| formula | symmetry | theory | predicted band gap E_g [eV] |
|---|---|---|---|
| Cs4TlBr5 | I4, No. 79 | ML-HSE06 hybrid DFT | 4.79 |